Machine-learning estimates for real and hypothetical materials:

[ML-HSE06] monoclinic BaBr₂HgO₂Pb(0 0 1) surface in #8, from the bulk band edges: ionization energy = 6.49 eV
[ML-HSE06] orthorhombic AgS₂Y(1 0 0) surface in #62, from the bulk band edges: ionization energy = 6.70 eV
[ML-HSE06] orthorhombic CrLa₄OS₆(2 1 0) surface in #31, from the bulk band edges: ionization energy = 4.81 eV
[ML-r2SCAN] BaCrO4 in P21/c, (11-3) surface, from the bulk band edges: ionization energy = 7.49 eV
[ML-HSE06] rhombohedral Al₂S₃(101̄7) surface in #155, from the bulk band edges: ionization energy = 6.84 eV
[ML-HSE06] Rb2Pd3Se4 in Fddd, (001) surface, from the bulk band edges: ionization energy = 4.15 eV
[ML-r2SCAN+U] triclinic CoF₆Ta(1 0 1) surface in #2, from the bulk band edges: ionization energy = 5.55 eV
[ML-r2SCAN+U] triclinic Ba₂O₇Y₂(0 1 0) surface in #2, from the bulk band edges: ionization energy = 4.16 eV
[ML-r2SCAN+U] triclinic AgO₄PPb(0 1 1) surface in #2, from the bulk band edges: ionization energy = 5.73 eV
[ML-HSE06] monoclinic Ga₄O₈Sn(0 0 1) surface in #12, from the bulk band edges: ionization energy = 9.23 eV
[ML-r2SCAN+U] BiTiWO6 in C2, (111) surface, from the bulk band edges: ionization energy = 5.14 eV
[ML-HSE06] tetragonal Cd₂GaLiSe₄(0 0 1) surface in #121, from the bulk band edges: ionization energy = 5.96 eV